ML estimates for known or invented materials.

Q: What does ML-r2SCAN give for VRu2Ir (space group Amm2) (remark: probably metallic, and in good metals electrons carry most of the heat)?
A: The minimum phonon thermal conductivity is 1.29 W/(m·K).

Q: What does ML-r2SCAN give for cubic Mo₃BiN (space group Pm3̄m)?
A: The wavelength of the dip in reflectivity is 487 nm.

Task: estimate the ML-HSE06 with spin–orbit coupling result for GaAs0.375P0.625/Al0.1875Ga0.8125P on GaAs(001).
Answer: estimated band gap of GaAs₀.₃₇₅P₀.₆₂₅ 1.68 eV

Q: What does ML-r2SCAN+rVV10 shifted to the HSE06 gap give for triclinic LuPSe₄ (space group P1̄)?
A: The estimated energy difference ΔE (absorption onset minus band gap) is 0.388 eV.